Estimates only: a machine-learned model predicted what each named method would give, and no value below is a calculation or measurement. Some random noise has been added.

For the incremental binding energy (separate cluster and interstitial minus the combined complex, all neutral) of the Nb interstitial attached to a vacancy whose nearest neighbours include three N in Ge (Fd-3m), surrogate HSE06 yields 4.0 eV.
Applied to interstitial Ti added to the Se4V complex in Si (remark: all defects neutral), surrogate HSE06 gives the incremental interstitial binding energy as 0.48 eV.
[surrogate HSE06] The pair binding energy (neutral charge states, negative if unbound) for the nearest-neighbour configuration of Ti at a site normally held by Si and the Cu_Si substitutional defect in Si (Fd-3m) is 1.4 eV.
As for a single Fe atom replacing Ge and the Sr_Si substitutional defect on neighbouring sites in SiGe, the pairing energy (isolated neutral defects minus neutral pair, positive if bound) with surrogate HSE06 comes out at 1.93 eV.
Surrogate HSE06 puts the defect-pair binding energy (all species neutral, positive for attraction) for the Ni_i defect adjacent to substitutional Ba on the Ge site in germanium at about 1.9 eV.
Evaluating the full dissociation energy (cost of separating the cluster into a vacancy and individual dopants, all neutral) for a single GeSb3V defect in Si (Fd-3m) with surrogate HSE06 gives 5.32 eV.
Our surrogate HSE06 estimate of the interstitial trapping energy (energy before capture minus energy after, neutral charge states throughout) for a complex of one vacancy and one P on adjoining lattice sites in Ge after capturing an interstitial B atom is 5.0 eV.
For the total binding energy (fully separated minus clustered, neutral charge states throughout) for a vacant site bordered by one C and one Ge in substitutional positions in silicon, the surrogate HSE06 value is 1.0 eV.
